Neural-network predictions for real and hypothetical materials:

- MnFe3Sb4 (Pbam): ML-r2SCAN+rVV10 maximum on-site magnetic moment 3.55 μ_B